Estimates, from a fitted model

Columns: ML-estimated elastic constant C44 [GPa]; ML-estimated atomic volume Ω [Å³/atom]; ML-estimated Debye temperature θ_D [K]; ML-estimated heat of formation [eV/atom]; ML-estimated shear modulus [GPa]
Mo3Ga5.67Te1.33 = 60 17.67 281 -0.23 55
VFeNi = 106 11.97 439 -0.16 77
HfAs2O7 = 45.9 14.56 398 -2.18 44
Fe0.95Ni0.05 = 114 11.81 448 0.02 73
Lu2NaS2PF8 = 16.2 15.72 266 -3.17 21
Sr2CuO2Ag2S2 = 33.0 17.18 261 -1.49 35
Yb0.8Er0.2 = 21.4 38.8 120 -0.05 12
YbCrAu4 = 46.3 18.28 180 -0.38 38